Estimated by a model fitted to DFT

ML-estimated r2SCAN+rVV10 run on MoSi2(110)/MnIr(112) interface finished: work of separation = 4.01 J/m²
ML-estimated r2SCAN+rVV10 run on TaB2(10-12)/IrGe4(10-10) interface finished: work of separation = 3.17 J/m²
ML-estimated r2SCAN+rVV10 run on P63/mmc Sr(10-10) on P63mc BeO(11-20) (remark: this method failed a lab check: work of separation) finished: work of separation = 0.48 J/m²
ML-estimated r2SCAN+rVV10 run on Fe(100)/SrAg5(11-21) interface finished: work of separation = 2.11 J/m²
ML-estimated r2SCAN+rVV10 run on HfMo2(111)/Sn(101) interface finished: work of separation = 3.67 J/m²
ML-estimated r2SCAN+rVV10 run on MgAu(111)/Co2FeSi(100) interface finished: work of separation = 2.47 J/m²
ML-estimated r2SCAN+rVV10 run on Fm-3m NbC(100) on Pnnm Zr2Se(010) finished: work of separation = 2.38 J/m²
ML-estimated r2SCAN+rVV10 run on InP(110)/AlSb(110) interface finished: work of separation = 1.63 J/m²